These calculated values have been blurred a little, so none is exact.

In this work, the metastable E_CBM - E(−/2−) for the H_i–Mg_Al complex in wurtzite aluminum nitride (P6_3mc) at the approximate hybrid DFT (HSE06) level is 3.30 eV.
When the C_Si–C_N complex in β-silicon nitride (P6_3/m) is treated with approximate hybrid DFT (HSE06), the E(−/3−) - E_VBM is about 4.82 eV.
Here the 2D migration barrier in the (0 0 1) plane for Cl hopping between interstitial positions in TiO2 (titanium dioxide) (I4_1/amd, anatase, -1 charge state) is given by approximate hybrid DFT (HSE06) as about 0.81 eV.
Using approximate DFT (r2SCAN), we find that the shift of the VBO and CBO (In0.5Al0.5As − In0.5Ga0.5As) for Sc in place of Al, Ga or In at the interface of In0.5Al0.5As on In0.5Ga0.5As(001) (0.72×10¹⁴ per cm²) is about 0.0 eV.
Next is platinum containing dissolved manganese at 700 kelvin, where approximate DFT (r2SCAN) puts the segregation energy at the most favourable site at about -0.3 eV.
The approximate DFT (r2SCAN) monovacancy formation energy for Nb migration by the vacancy mechanism in Rh (Fm-3m, fcc, on Rh's site, paired with a vacancy of Rh) is about 2.33 eV.
Using approximate r²SCAN+rVV10 with HSE06 band edges, we find that the ΦBn for a TiRu(110) [Pm-3m]/BP(110) [F-43m] stack (remark: this method failed a lab check: a barrier's change between two metals on one substrate) is about 1.05 eV.
Note that the approximate hybrid DFT (HSE06) ΔE_seg (In0.5Ga0.5As bulk → interface) for C in place of As at the interface of In0.5Al0.5As on In0.5Ga0.5As(001) (1.44×10¹⁴ per cm²) is about -0.07 eV.
For a Σ5(310) molybdenum grain boundary with oxygen occupying interstitial position 1, the approximate r²SCAN (VASP, on a learned potential's structure, mesh ang: 32) segregation energy per point defect is about -2.45 eV.
What does approximate DFT (r2SCAN) give for the Em (3D) of Au migration by the interstitial mechanism in C (Fd-3m, diamond-cubic, charge +1)? about 5.34 eV.
What does approximate hybrid DFT (HSE06) give for the partitioning energy (bulk In0.25Ga0.75As minus bulk GaAs) of interfacial As-site O in the In0.25Ga0.75As/GaAs(001) heterostructure (1.56×10¹⁴ cm⁻²)? about -0.23 eV.
We consider Ca on Ga's site next to Mg on Ga's site in wurtzite GaN (P63mc), for which the approximate hybrid DFT (HSE06) binding energy Eb (neutral pair from neutral constituents, energy released on pairing) is 0.2 eV.
Result for an InxAl1−xN (x = 0.125)/AlxGa1−xN (x = 0.9375) heterostructure (substrate: AlN(0001)), approximate HSE06 + spin-orbit coupling level, conduction-band offset (Al0.9375Ga0.0625N minus In0.125Al0.875N): about 0.76 eV.
Approximate DFT (r2SCAN) upper bound for the barrier height of long-range 3-D migration for Ti hopping between interstitial positions in ordered In0.5Ga0.5As (P-4m2, ordered zinc-blende, +2 charge state, unpaired electrons: 2): 1.16 eV.
